Output of a DFT surrogate for real and hypothetical materials (not simulated directly).

When Al0.625Ga0.375As0.75Sb0.25/AlAs0.4375Sb0.5625 on InP(001) is calculated with ML-HSE06 + spin-orbit coupling, the estimated first layer's gap is 1.47 eV. When the InAs0.625P0.1875Sb0.1875/HgCdSe (50% Hg) interface, pseudomorphic on InP(001) is calculated with ML-HSE06 + spin-orbit coupling, the estimated first layer's gap is 0.258 eV.